ML estimates for real and hypothetical materials (not calculations):

Calculations on Y$_2$Ca [P$\bar{3}$m1] with ML-DFT-r2SCAN yield an estimated band gap of 0.0 eV.